Machine-learning estimates, not calculations

V8N(100) [P42/mnm] on top of dihafnium sulfide (0001) [P63/mmc] / ML-estimated r2SCAN+rVV10 / separation work 4.4 J/m2
sodium fluoride (100) [Fm-3m] on top of Y6WO12(01-12) [R-3] / ML-estimated r2SCAN+rVV10 / separation work 0.8 J/m2
magnesium(10-10) [P63/mmc] on top of dihafnium silicide (101) [I4/mcm] / ML-estimated r2SCAN+rVV10 / separation work 2.1 J/m2
NdGa2(0001) [P6/mmm] on top of trinickel diselenide (10-11) [R32] / ML-estimated r2SCAN+rVV10 / separation work 2.3 J/m2
hafnium disilicide (010) [Cmcm] on top of lutetium monosulfide (100) [Fm-3m] / ML-estimated r2SCAN+rVV10 / separation work 3.2 J/m2
germanium(110) [Fd-3m] on top of rubidium auride oxide (110) [Pm-3m] / ML-estimated r2SCAN+rVV10 / separation work 0.7 J/m2
V3S(110) [I-42m] on top of Na2PtO2(010) [Immm] / ML-estimated r2SCAN+rVV10 (remark: this method failed a lab check: work of separation) / separation work 1.7 J/m2
P63/mmc Os(10-10) on R-3m RbDyO2(10-11) / ML-estimated r2SCAN+rVV10 (remark: this method failed a lab check: work of separation) / separation work 1.3 J/m2
titanium disilicide (111) [Fddd] on top of Ba3As2O8(01-12) [R-3m] / ML-estimated r2SCAN+rVV10 (remark: this method failed a lab check: work of separation) / separation work 0.8 J/m2
I4/mcm V5Si3(110) on Pm-3n V3Si(110) / ML-estimated r2SCAN+rVV10 / separation work 5.7 J/m2
V2GaC(0001) [P63/mmc] on top of BaSiN2(010) [Cmce] / ML-estimated r2SCAN+rVV10 (remark: this method failed a lab check: work of separation) / separation work 0.7 J/m2
zirconium digermanide (010) [Cmcm] on top of beryllium fluoride (10-10) [P3121] / ML-estimated r2SCAN+rVV10 (remark: this method failed a lab check: work of separation) / separation work 0.7 J/m2
tin telluride (110) [Fm-3m] on top of hafnium germanate (112) [I41/a] / ML-estimated r2SCAN+rVV10 / separation work 0.7 J/m2
R-3m SnSb2Te4(0001) on R-3 YI3(0001) / ML-estimated r2SCAN+rVV10 / separation work 0.2 J/m2
Pm-3m YPt3(111) on R-3c InF3(01-12) / ML-estimated r2SCAN+rVV10 (remark: this method failed a lab check: work of separation) / separation work 1.6 J/m2
ruthenium(0001) in contact with wurtzite-type gallium nitride (10−10) / ML-estimated r2SCAN+rVV10 (remark: this method failed its lab check) / ideal work of separation (W_sep) 2.6 J/m2